Values estimated by a neural network for possibly hypothetical materials (not simulated directly)

With ML-r²SCAN, we obtain for tetragonal Zr$_{8}$NbSi$_{7}$O$_{32}$ (I$\bar{4}$) a shear modulus of 92 GPa.

With ML-r²SCAN, we obtain for MnNi4Zn3 (I4/mmm) a shear modulus of 72 GPa.

Calculations on orthorhombic Cu$_{3}$TaTe$_{2}$S$_{2}$ (Cmm2) with ML-r2SCAN+rVV10 yield a shear modulus of 26.8 GPa.

With ML-r²SCAN, we obtain for monoclinic strontium calcium nitride SrCaN (C2/m) a shear modulus of 12.3 GPa.

Calculations on cubic actinium plutonium oxide Ac$_{2}$Pu$_{2}$O$_{7}$ (Fd$\bar{3}$m) with ML-r2SCAN+U yield a shear modulus of 62 GPa.

Calculations on monoclinic potassium scandium aluminum phosphide KScAlP (Cm) with ML-r2SCAN+rVV10 yield a shear modulus of 17.0 GPa.

With ML-r²SCAN, we obtain for cubic thorium rhodium phosphide Th$_{2}$RhP (Fm$\bar{3}$m) a shear modulus of 30.0 GPa.

With ML-r2SCAN+D4, we obtain for tetragonal Ba$_{5}$Te$_{4}$Au$_{3}$I$_{7}$ (P4/mmm) a shear modulus of 12.0 GPa.

With ML-r2SCAN+rVV10, we obtain for hexagonal CsMgHF$_{2}$ (P6$_{3}$/mmc) a shear modulus of 28.4 GPa.

With ML-r²SCAN, we obtain for CaCsLiMgP2 (#156) a shear modulus of 24.8 GPa.

With ML-r²SCAN, we obtain for orthorhombic Ti-Mn-Co compound Ti$_{6}$Mn$_{5}$Co (Immm) a shear modulus of 59 GPa.

Calculations on orthorhombic Hf$_{5}$Sc$_{2}$AlNO$_{2}$ (Cmcm) with ML-r²SCAN yield a shear modulus of 95 GPa.

With ML-r²SCAN, we obtain for hexagonal Hf$_{36}$SnSi$_{17}$Ge$_{18}$ (P$\bar{6}$m2) a shear modulus of 78 GPa.

Calculations on tetragonal manganese copper bismuth oxide Mn$_{2}$Cu$_{3}$BiO$_{10}$ (P4/mmm) with ML-r2SCAN+U yield a shear modulus of 67 GPa.

Calculations on orthorhombic Ca-La-Ga compound Ca$_{2}$LaGa$_{4}$ (Immm) with ML-r²SCAN yield a shear modulus of 34.9 GPa.

Calculations on hexagonal Cu-Hf-Ga compound Cu$_{2}$HfGa (P6$_{3}$/mmc) with ML-r2SCAN+rVV10 yield a shear modulus of 76 GPa.

With ML-r²SCAN, we obtain for Hf2Ru3In (P4/mmm) a shear modulus of 99 GPa.

Calculations on Chevrel phase CeMo$_{6}$S$_{8}$ with ML-r²SCAN yield a shear modulus of 46.0 GPa.

With ML-r²SCAN, we obtain for Sn2O(CN2) (Pccn) a shear modulus of 15.6 GPa.

Calculations on tetragonal rhodium gallium telluride Rh$_{8}$Ga$_{6}$Te (P4/mmm) with ML-r²SCAN yield a shear modulus of 69 GPa.

With ML-r2SCAN+rVV10, we obtain for BaInSn (F-43m) a shear modulus of 10.8 GPa.

With ML-r²SCAN, we obtain for tetragonal Sm-Cu-Bi compound SmCuBi$_{2}$ (I4/mmm) a shear modulus of 30.3 GPa.

Calculations on SrSi4Sb2P4S16 (P21/c) with ML-r2SCAN+rVV10 yield a shear modulus of 12.7 GPa.

With ML-r2SCAN+rVV10, we obtain for monoclinic lanthanum rhodium telluride La$_{6}$Rh$_{3}$Te (P2$_{1}$/m) a shear modulus of 14.3 GPa.

Calculations on Cu5Cr (Cmmm) with ML-r²SCAN yield a shear modulus of 58 GPa.

With ML-r2SCAN+rVV10, we obtain for monoclinic thallium radium selenide Tl$_{4}$RaSe$_{7}$ (Pc) a shear modulus of 8.3 GPa.

With ML-r²SCAN, we obtain for ZnZr4Te4 (P4/m) a shear modulus of 32.3 GPa.

With ML-r²SCAN, we obtain for orthorhombic strontium cadmium oxide SrCd$_{2}$O$_{3}$ (Cmc2$_{1}$) a shear modulus of 14.6 GPa.

With ML-r²SCAN, we obtain for triclinic Mg$_{3}$Cd$_{3}$Fe$_{2}$CS$_{7}$ (P1) a shear modulus of 21.6 GPa.

Calculations on triclinic copper indium oxide Cu$_{5}$InO$_{4}$ (P$\bar{1}$) with ML-r²SCAN yield a shear modulus of 16.8 GPa.

Calculations on InGa2AlO6 (Pmma) with ML-r²SCAN yield a shear modulus of 79 GPa.

With ML-r²SCAN, we obtain for tetragonal AgAlGeS$_{4}$ (I$\bar{4}$) a shear modulus of 19.2 GPa.